Surrogate-model predictions

crystal, space group, case, method, remark, result
4H-SiC, P63mc, B on C's site next to Fe on Si's site, ML-predicted HSE, shallow levels aren't counted, transition level above valence band (+1/0) 0.53 eV
rutile (titania), -, tin replacing titanium complexed with fluorine replacing oxygen, surrogate HSE, -, binding energy (positive if they attract) (F_O(+1) + Sn_Ti(0) → F_O–Sn_Ti(+1)) -0.08 eV
wurtzite gallium(III) nitride, P63mc, manganese interstitial complexed with hafnium replacing gallium, estimated HSE, -, binding energy (positive if they attract) (between neutral defects) 0.34 eV
hafnium dioxide, Pca21, tantalum replacing hafnium complexed with scandium replacing hafnium, surrogate HSE, shallow levels aren't counted, transition level above valence band (-2/-4) 5.41 eV
garnet Y3Al5O12, Ia-3d, "diffusion of the Br_O-V_O complex, 3+ charge state", estimated r²SCAN, -, migration barrier 2.18 eV
rhombohedral yttrium oxide fluoride, R-3m, "diffusion of interstitial gold, 1- charge state", ML-estimated r²SCAN, -, migration barrier 1.46 eV
ordered Hf0.5Zr0.5O2, Pc, "sodium replacing zirconium complexed with iron replacing zirconium, chemically ordered alloy", surrogate HSE, -, binding energy (positive if they attract) (Fe_Zr(-1) + Na_Zr(-3) → Fe_Zr–Na_Zr(-4)) -0.27 eV
carbon, Fd-3m, potassium interstitial complexed with substitutional beryllium, ML-predicted HSE, shallow levels aren't counted, transition level below conduction band (0/-1) 3.68 eV
GaAs, F-43m, "O migration by the interstitial mechanism, zinc-blende, charge 0", ML-estimated r²SCAN, -, migration barrier 1.91 eV
rutile germanium oxide, -, manganese replacing germanium complexed with arsenic replacing germanium, ML-HSE, shallow levels aren't counted, transition level above valence band (+2/+1) 0.82 eV
zinc blende aluminium arsenide, F-43m, "diffusion of interstitial zirconium, 2+ charge state", estimated r²SCAN, -, migration barrier 1.91 eV
monoclinic ZrO2, P21/c, Cl on O's site next to Nb on Zr's site, ML-estimated HSE, -, binding energy (positive if they attract) (Cl_O(+1) + Nb_Zr(-1) → Cl_O–Nb_Zr(0)) 0.64 eV